Estimates for ideal, clean interfaces

Formula, Functional, Remark, Result
orthorhombic BiInO3(100)/cubic Lu2Ti2O7(110) interface, ML-estimated r²SCAN+rVV10, -, work of separation (WoS) 1.19 J/m²
cubic Cu(110)/monoclinic CaGa4O7(110) interface, ML-estimated r²SCAN+rVV10, this method failed a lab check: work of separation, work of separation (WoS) 1.61 J/m²
cubic BaF2(110)/tetragonal Ba2ZnN2(001) interface, ML-estimated r²SCAN+rVV10, -, work of separation (WoS) 0.81 J/m²
Pbcm PbO(100) on P3121 AlPO4(10-10), ML-estimated r²SCAN+rVV10, -, work of separation (WoS) 0.4 J/m²
tetragonal WB(001)/orthorhombic AlGaN2(010) [wurtzite (10-10)] interface, ML-estimated r²SCAN+rVV10, this method failed a lab check: work of separation, work of separation (WoS) 2.27 J/m²
hexagonal NbSi2(10-10)/cubic TiC(100) interface, ML-estimated r²SCAN+rVV10, -, work of separation (WoS) 2.64 J/m²
Fe(110) on a Ti-ended Ti2SC(0001) (211 MAX structure) substrate, ML-estimated r²SCAN+rVV10, "this method has passed no lab check, and failed one on pairs that react", interfacial cleavage energy 4.56 J/m²
TiAl(101) on a Ti-ended Ti3SiC2(0001) (312 MAX structure) substrate, ML-estimated r²SCAN+rVV10, "this method has passed no lab check, and failed one on pairs that react", interfacial cleavage energy 3.94 J/m²
Fd-3m YNi2(100) on Im-3m Fe(110), ML-estimated r²SCAN+rVV10, -, work of separation (WoS) 3.55 J/m²
Fm-3m Al(111) on Pm-3m BaSnO3(100), ML-estimated r²SCAN+rVV10, this method failed a lab check: work of separation, work of separation (WoS) 2.03 J/m²
hexagonal Ti(10-11)/tetragonal Ba2ZrO4(110) interface, ML-estimated r²SCAN+rVV10, this method failed a lab check: work of separation, work of separation (WoS) 1.91 J/m²
orthorhombic ZnCl2(010)/monoclinic Al2O3(100) interface, ML-estimated r²SCAN+rVV10, -, work of separation (WoS) 0.4 J/m²
cubic Mo3Si(100)/hexagonal Pt2Ge(10-10) interface, ML-estimated r²SCAN+rVV10, -, work of separation (WoS) 4.4 J/m²
P63/mmc Ti3AlC2(0001) on R-3c InF3(0001), ML-estimated r²SCAN+rVV10, this method failed a lab check: work of separation, work of separation (WoS) 5.25 J/m²
P63/mmc Ti2InN(0001) on Pm-3m PdCu3(100), ML-estimated r²SCAN+rVV10, -, work of separation (WoS) 4.76 J/m²
hexagonal HfB2(0001)/rhombohedral Cr2O3(0001) interface, ML-estimated r²SCAN+rVV10, this method failed a lab check: work of separation, work of separation (WoS) 2.93 J/m²